| Compound | Space group | Method | Predicted energy gap including spin-orbit interaction [eV] |
|---|---|---|---|
| Cu₂VO₃(PO₄) | Cm, #8 | ML-r²SCAN+U | 2.09 |